Crystal, Space group, System, Theory, Remark, Result
(0 2 1)-oriented orthorhombic V₃Ga₃IrPt₉ surface, Cmcm, -, ML-DFT-r2SCAN, -, workfunction 4.8 eV
TiPbBi, Fddd, -, ML-DFT-r2SCAN, -, modulus of elasticity in shear 31 GPa
a-Ge₂₂As₂₈Sb₁₉Te₃₁, -, -, ML-r2SCAN+rVV10, a learned potential made the glass, modulus of elasticity 28 GPa
(0 1 -1)-oriented triclinic MgTcF₆ surface, P-1, from the bulk band edges, ML-DFT-HSE06, -, IP 9.9 eV